Estimates, from a fitted model

ML-estimated heat of formation [eV atom⁻¹]:
ScBr3 -1.99
CoCl -0.71
HfAg₂ -0.10
B5As6 -0.17
MgSbSBr₃ -1.08
Si0.99Ge0.01 -0.07
Mn₂Ni -0.13
Fe(SnS₂)₂ -0.51
Co2Te -0.07
RhHg 0.00
H2Cu 0.13
Ca₂CoMoO₆ -2.52
Pr₀.₂Gd₀.₈CoO₂.₉₆₈ -2.62
IOCl₃ -0.39
CoAl₂ -0.40
AsHg₂AgS₄ -0.21
Cs2TiI2Cl4 -1.83
YIn₂ -0.56
Ni3O4 -1.12
Cs₂SiCl₆ -1.90
MgAs₂ -0.41
TlICl₂ -0.68
Mn2.7Fe0.3N1.95 -0.44
Rb₄HgI₆ (space group P4nc) -1.34